ML estimates for real and hypothetical materials (not first-principles results).

1. cubic VCoSi in #216: ML-DFT-r2SCAN largest phonon band gap 16 cm-1
2. Pt4Ni2RhGa in R-3m: ML-DFT-r2SCAN volume dependence of the magnetic moment, ∂ln m/∂ln V 1.43
3. Y3Al4Zn5InPd6 in F-43m: ML-DFT-r2SCAN T_Debye 301 K
4. orthorhombic Zr8Ti2InMo2Pt in #67: ML-DFT-r2SCAN ε″ (interband, 1.5 eV) 32.0